Q: What does ML-DFT-r2SCAN give for Ti alloyed with H (T = 900 K)?
A: The grain boundary segregation free energy is 0.01 eV.